# ML estimates for materials that may not exist (not simulated directly)

We ran ML-r²SCAN on TiCoTa amorphous alloy (atomic ratio Ti:Co:Ta = 45:33:22) (remark: a learned potential made the glass) and found that its density is 8.96 g/cm³.